# Neural-network predictions for real and hypothetical materials (not simulated directly)

cubic NiPt(CAs)6 (Fm-3m, No. 225), at 300 K / ML-r2SCAN meta-GGA / lattice thermal conductivity without isotope scattering 6.2 W/m·K
(001)-oriented tetragonal CuAl3P2Te2 surface (P-4m2, No. 115), from the bulk band edges / ML-HSE06 hybrid DFT / IP 4.92 eV
amorphous As43In24Te33 / ML-r2SCAN+rVV10 (remark: a learned potential made the glass) / Young's modulus 29.1 GPa
Ca2ScZn (Amm2) / ML-r2SCAN meta-GGA / modulus of rigidity 16.6 GPa
trigonal YTaO4 (yttrium tantalate) (P3m1, No. 156), (0001) surface / ML-r2SCAN meta-GGA / IP 7.68 eV
amorphous Mo56Si30Zr14 oxide / ML-r2SCAN meta-GGA (remark: a learned potential made the glass) / static dielectric constant 9.4
AlGaAs2(110)–VNi2Ga interface / ML-r2SCAN meta-GGA / interfacial energy per unit area (γ_int) 0.82 J/m²
InAlP2(001)–ZrC interface / ML-r2SCAN meta-GGA / interfacial energy per unit area (γ_int) 0.15 J/m²